# Approximate values from a learned model for known or invented materials (not calculations)

Crystal  Functional  Remark  WF_eff [eV]
crystalline Zn on an Al2O3 substrate, interfacial oxygen 7 nm⁻²  ML-r2SCAN meta-GGA  a learned potential made the glass; this method failed a lab check  4.74
crystalline Ru3Zr on amorphous Al2O3  ML-r2SCAN meta-GGA  a learned potential made the glass; this method failed a lab check  4.26